Machine-learning estimates for known or invented materials.

ML-r²SCAN+rVV10 gives the LaInO3 (001) (orthorhombic perovskite type)/Ir (111) interface (remark: this method failed a lab check) a work of separation W_sep of 1.90 J/m².